Estimates for ideal, clean interfaces

tetragonal VNi3 (101) on a tetragonal Ta2B (101) substrate
functional: estimated r2SCAN+rVV10
work of separation: 5.8 J/m²

B2 TiRe (100) on a D03 Fe3Al (100) substrate
functional: estimated r2SCAN+rVV10
work of separation: 6 J/m²

P42/mnm TaO2(100) on Pm-3m TmIn3(110)
functional: estimated r2SCAN+rVV10
work of separation: 1.2 J/m²

Fd-3m LaRh2(100) on Pm-3m YZn(100)
functional: estimated r2SCAN+rVV10
work of separation: 3.4 J/m²

fcc Ag (110) on a monoclinic BiVO4 (11-1) substrate
functional: estimated r2SCAN+rVV10
remark: this method failed a lab check: work of separation
work of separation: 0.8 J/m²

cubic LaZn (110) on a tetragonal Hf3Ge (100) substrate
functional: estimated r2SCAN+rVV10
work of separation: 2.7 J/m²

anti-ThCr2Si2-type Gd2BiO2 (001) on a β-CdUO4 (010) substrate
functional: estimated r2SCAN+rVV10
remark: this method failed a lab check: work of separation
work of separation: 2.7 J/m²

cubic TiRu (100) on a cubic ZnFe2O4 (100) substrate
functional: estimated r2SCAN+rVV10
remark: this method failed a lab check: work of separation
work of separation: 4.4 J/m²

cubic CoGa (111) on a tetragonal HfSiS (001) substrate
functional: estimated r2SCAN+rVV10
work of separation: 1.8 J/m²

L12 ThRh3 (111) on a monoclinic ScAl3N4 (010) [wurtzite (11-20)] substrate
functional: estimated r2SCAN+rVV10
remark: this method failed a lab check: work of separation
work of separation: 2.2 J/m²

cubic TiW (111) [bcc (111)] on a bcc Ta (110) substrate
functional: estimated r2SCAN+rVV10
work of separation: 4.7 J/m²

Pm-3m MgPd(110) on Pnma Ru2Si(001)
functional: estimated r2SCAN+rVV10
work of separation: 2.9 J/m²

orthorhombic NiGe (001) on a fcc Co (100) substrate
functional: estimated r2SCAN+rVV10
work of separation: 3.5 J/m²

I41md TaAs(001) on P-421m BaSe3(001)
functional: estimated r2SCAN+rVV10
remark: this method failed a lab check: work of separation
work of separation: 2.4 J/m²

Fm-3m CaF2(110) on Pm-3m KTaO3(100)
functional: estimated r2SCAN+rVV10
work of separation: 0.8 J/m²

chalcopyrite CuAlTe2 (110) on a cubic CsPbBr3 (110) substrate
functional: estimated r2SCAN+rVV10
work of separation: 0.3 J/m²